Surrogate-model predictions for known or invented materials (not first-principles results):

[an ML model of the study of adsorption in HSE06+D4 (starting from r2SCAN's structures)] La-Ni-Cr compound La3Ni6Cr2 [Im-3m, #229], (110) surface plane: adsorption energy of O by HSE06+D4 = -2.70 eV
[ML-HSE06, on the structure from r2SCAN] barium nickel zirconium oxide (Ba24NiZr5O36) [P-3, #147]: electronic permittivity in HSE06 = 3.80
[ML-r2SCAN+U] chromium titanium oxide (CrTi2O6) [C2/m, #12]: shear modulus = 103 GPa
[ML-r²SCAN] Y-Pd-Pt compound Y6Pd2Pt [Immm, #71], V_Pt^× defect, Pt-rich: formation energy = 3.52 eV
[ML-r²SCAN] Al4C2SeTe [I-4], neutral C vacancy, C-rich: formation energy = 2.42 eV
[ML-HSE] Na6Pr2Ge2Te13(10-2) slab [P21/c, #14], from the bulk band edges (remark: 4f levels left out): ionization potential = 4.86 eV
[ML-r²SCAN] amorphous SiO2–HfO2 dielectric stack incorporating a layer of Nb–W–O with cation fractions of 75% Nb and 25% W (remark: a learned potential made the glass; this method failed a lab check; the HfO2 is largely crystalline): threshold shift = -0.226 V
[an ML model of a learned potential] amorphous Mg67Sb33 oxynitride with 37% N: density = 4.00 g/cm³
[ML-r²SCAN] W with Sb in solid solution (550 K): free energy of segregation to grain boundaries = -1.84 eV
[ML-r²SCAN] glassy FeHfB (atomic ratio Fe:Hf:B = 69:13:18) (remark: a learned potential made the glass; the modulus is about 15% above a fully relaxed glass's): Young's modulus = 154 GPa
[ML-r2SCAN with hybrid band edges] 4H-SiC covered by Hf0.5Zr0.5O1.45N0.36 (remark: a learned potential made the glass; this method failed a lab check): electron barrier = 0.05 eV
[ML-r2SCAN+rVV10] chromium selenide bromide (CrSeBr) [Pmmn, #59]: electron effective mass = 0.72 m_e
[ML-r²SCAN] Y-Ni-Ga compound YNi5Ga7 [Cmmm, #65]: bulk modulus = 139 GPa
[ML-r²SCAN] La-Ru-Zn compound La3RuZn [P-1, #2]: predicted band gap = 0.00 eV
[ML-r²SCAN] Mo-Rh compound Mo11Rh [P2/m, #10]: plasma frequency = 5.17 eV
[ML-HSE] Ba14.5Si10.7Sr9.4Al8.1O57.4 glass (remark: a learned potential made the glass): predicted gap with tail states = 4.83 eV
[ML-r²SCAN] crystalline Ta3V on amorphous ZrO2 (remark: a learned potential made the glass; this method failed a lab check): effective work function = 3.68 eV
[ML-r²SCAN] glassy CuAlTaZr (atomic ratio Cu:Al:Ta:Zr = 58:19:18:5) (remark: a learned potential made the glass): density = 9.35 g/cm³
[ML-r²SCAN] V5Ga3 [I4/mcm], (112) surface: surface energy = 2.10 J/m2
[ML-GW (G₀W₀@r2SCAN)] cesium disulfate (Cs2S2O7) [C2/c, #15]: predicted band gap = 9.32 eV
[ML-r²SCAN] Na2TiOSe2 [Pc], at 300 K: isotopically pure lattice thermal conductivity = 1.45 W/(m K)
[ML-r²SCAN] SrGeSi3O9 [P-6c2, #188]: mean lattice thermal conductivity with one isotope of each element at 300 K by the Boltzmann equation in r2SCAN = 4.5 W/(m K)
[ML-HSE06 with spin–orbit coupling] junction between GaSb and InAlAs (In fraction 0.9375), strained to InP (001) (remark: this method failed a lab check): electron barrier from the first layer into the second = -0.95 eV
[ML-r²SCAN] Ga8SnSi7O28 [P1, #1]: static dielectric constant = 7.8
[ML-GGA-PBEsol] Ca-Tb-Fe-In compound CaTbFe2In4 [Pm, #6]: shear modulus = 32.6 GPa
[ML-r2SCAN+rVV10 with HSE06 band edges] orthorhombic TiGe2(010)/orthorhombic Sn2S3(001) stack (remark: this method failed a lab check): electron barrier = 0.47 eV
[ML-r²SCAN] Zr2AlSi [Amm2], Si and Al on each other's sites, charge: 0: energy to exchange two nearby atoms = 0.45 eV
[ML-r2SCAN+rVV10] cubic SrTiO3(100)/tetragonal BaZrN2(001) stack (remark: this method failed a lab check): work of separation = 2.89 J/m²
[ML-RPBE] Sc-Rh-Al compound ScRh2Al [Fm-3m, #225], (100) surface plane: adsorption energy of CO by RPBE = -1.70 eV
[an ML model of the study of a defect (r2SCAN, against HSE06's band edges)] orthorhombic PZO, H_i defect (remark: further charges may be stable): defect's formation energy in mid-gap, under the growth that favours it = 0.72 eV
[ML-r2SCAN with HSE06 band edges] TiPt8–4H-SiC(000-1) interface (remark: this method failed a lab check): electron barrier = 1.01 eV
[ML-r²SCAN] Mn2V2Zn3Sn3N8 [P6/mmm]: predicted band gap = 0.00 eV